A fitted model's guesses for materials that may not exist (not first-principles results)

## orthorhombic Hf₃Al in Pmmn, Al–Hf antisite pair, charge: 0
ML-DFT (r2SCAN) results
energy to exchange two nearby atoms: 1.29 eV

## monoclinic TiNi₂P₂ in C2/m, P–Ni antisite pair, charge: 0
ML-DFT (r2SCAN) results
energy to exchange two nearby atoms: 2.84 eV

## hexagonal MgAg₂ in P6/mmm, Ag–Mg antisite pair, charge: 0
ML-DFT (r2SCAN) results
energy to exchange two nearby atoms: 0.64 eV

## rhombohedral VZnF₆ in R-3, V–Zn antisite pair, charge: 0
ML-r2SCAN+U results
energy to exchange two nearby atoms: 1.39 eV

## trigonal germanium carbide (GeC) in P3m1, C–Ge antisite pair, charge: 0
ML-DFT (r2SCAN) results
energy to exchange two nearby atoms: 4.94 eV

## YAlO3 in Pnma, Al and Y on each other's sites, charge: 0
ML-DFT (r2SCAN) results
energy to exchange two nearby atoms: 4.87 eV

## orthorhombic K₈Zn₁₁GeS₁₆ in Pbcn, Zn–K antisite pair, charge: 0
ML-r2SCAN+rVV10 results
energy to exchange two nearby atoms: 1.81 eV

## Rb3Eu(BO3)2 in Pnnm, Eu and Rb on each other's sites, charge: 0
ML-DFT (r2SCAN) results
energy to exchange two nearby atoms: 1.41 eV

## orthorhombic Y₂Ni₄Al₅ in Fmmm, Al–Ni antisite pair, charge: 0
ML-DFT (r2SCAN) results
energy to exchange two nearby atoms: 0.95 eV

## hexagonal YAgGe in P6₃mc, Ag–Ge antisite pair, charge: 0
ML-DFT (r2SCAN) results
energy to exchange two nearby atoms: 1.75 eV

## orthorhombic Cu₂BeSiS₄ in Pmn2₁, Cu–Be antisite pair, charge: 0
ML-DFT (r2SCAN) results
energy to exchange two nearby atoms: 0.17 eV

## tetragonal W₃Ge in I-4, Ge–W antisite pair, charge: 0
ML-DFT (r2SCAN) results
energy to exchange two nearby atoms: 2.24 eV

## orthorhombic F₂Ni₃As₅ in Ibam, Ni–As antisite pair, charge: 0
ML-DFT (r2SCAN) results
energy to exchange two nearby atoms: 2.01 eV

## monoclinic Y₂MoO₆, Y–Mo antisite pair, charge: 0
ML-DFT (r2SCAN) results
energy to exchange two nearby atoms: 2.73 eV

## monoclinic BaCaPdO₃ in C2/m, Ca–Ba antisite pair, charge: 0
ML-DFT (r2SCAN) results
energy to exchange two nearby atoms: 0.28 eV

## cubic Ni₃Sc in Fm-3m, Sc–Ni antisite pair, charge: 0
ML-DFT (r2SCAN) results
energy to exchange two nearby atoms: 1.70 eV

## cubic Ca₇LuPd₈ in Pm-3m, Pd–Lu antisite pair, charge: 0
ML-DFT (r2SCAN) results
energy to exchange two nearby atoms: 2.15 eV

## tetragonal manganese aluminum germanide (MnAlGe) in P4/nmm, Al–Ge antisite pair, charge: 0
ML-DFT (r2SCAN) results
energy to exchange two nearby atoms: 0.64 eV

## Nb2Cr2C3 in C2/m, Cr and Nb on each other's sites, charge: 0
ML-DFT (r2SCAN) results
energy to exchange two nearby atoms: 1.23 eV

## tetragonal ZrTaN₂ in P4/mmm, Ta–N antisite pair, charge: 0
ML-DFT (r2SCAN) results
energy to exchange two nearby atoms: 7.05 eV

## triclinic NaScF₆ in P-1, Na–Sc antisite pair, charge: 0
ML-DFT (r2SCAN) results
energy to exchange two nearby atoms: 1.46 eV

## Sc6Ni2Ag in Immm, Ag and Sc on each other's sites, charge: 0
ML-DFT (r2SCAN) results
energy to exchange two nearby atoms: 1.13 eV

## orthorhombic Mo₄CH₂ in Pbam, H–C antisite pair, charge: 0
ML-DFT (r2SCAN) results
energy to exchange two nearby atoms: 0.67 eV

## tetragonal cadmium silicon arsenide (CdSiAs₂) in I-42d, Cd–Si antisite pair, charge: 0
ML-DFT (r2SCAN) results
energy to exchange two nearby atoms: 1.80 eV

## RuP2 in Pnnm, P and Ru on each other's sites, charge: 0
ML-DFT (r2SCAN) results
energy to exchange two nearby atoms: 4.97 eV

## hexagonal Ta₄C₂InP in P-6m2, In–Ta antisite pair, charge: 0
ML-DFT (r2SCAN) results
energy to exchange two nearby atoms: 4.17 eV

## KCrP2S7 in C2, Cr and S on each other's sites, charge: 0
ML-r2SCAN+rVV10 results
energy to exchange two nearby atoms: 5.08 eV

## hexagonal YZrRe₃Os in P-6m2, Os–Y antisite pair, charge: 0
ML-DFT (r2SCAN) results
energy to exchange two nearby atoms: 3.81 eV

## orthorhombic ordered BaSi₁.₅Sn₀.₂₅Ge₀.₂₅ in Ama2, Si–Ba antisite pair, charge: 0
ML-DFT (r2SCAN) results
energy to exchange two nearby atoms: 3.25 eV

## Sr4K2Ru in I41/amd, Sr and K on each other's sites, charge: 0
ML-DFT (r2SCAN) results
energy to exchange two nearby atoms: 0.14 eV

## LaRh2V2 in I4/mmm, Rh and V on each other's sites, charge: 0
ML-DFT (r2SCAN) results
energy to exchange two nearby atoms: 1.14 eV

## Zr3Sc3Zn2Co2Ir in I-4, Co and Ir on each other's sites, charge: 0
ML-DFT (r2SCAN) results
energy to exchange two nearby atoms: -0.13 eV